Estimates, from a fitted model

For each compound: ML-estimated refractive index n; ML-estimated shear modulus [GPa]
Zn0.388Ba0.582Mg0.014Fe0.01Ca0.006CO3 = 1.71 29.9
Tl0.7Rb0.3I = 2.24 6.4
Ca0.0495Cd0.541F2Pb0.2805Sr0.129 = 1.61 27.6
Zn3SiO4F2 = 1.68 44.5
Cs2MgP4O12 = 1.56 28.5
SrBe2P2 = 2.99 55
RbGa(WO4)2 = 1.75 22.0
IrSO4 = 2.06 37.6